Surrogate-model predictions

Compound	Theory	Remark	Work of separation [J/m²]
NiMnSb(110) [F-43m] on top of ZrRu(110) [Pm-3m]	ML-r2SCAN+rVV10	-	3.39
Ag5SbS4(110) [Cmc21] on top of Bi2Se3(0001) [R-3m]	ML-r2SCAN+rVV10	-	0.26
Pd(100) [Fm-3m] on top of ZnTe(110) [F-43m]	ML-r2SCAN+rVV10	this method failed a lab check: work of separation	2.01
Cu3Au(100) [Pm-3m] on top of GeSe(001) [Pnma]	ML-r2SCAN+rVV10	this method failed a lab check: work of separation	1.63
NbIr3(110) [Pm-3m] on top of Ca3WO6(001) [P21/c]	ML-r2SCAN+rVV10	this method failed a lab check: work of separation	2.16
Au(111) [Fm-3m] on top of ScGe2(021) [Cmcm]	ML-r2SCAN+rVV10	-	2.08
CuMnAs(001) [P4/nmm] on top of Pb2ZrTiO6(110) [I4mm] [perovskite (100)]	ML-r2SCAN+rVV10	this method failed a lab check: work of separation	1.46
V3S(110) [I-42m] on top of CoSi(100) [P213]	ML-r2SCAN+rVV10	-	3.54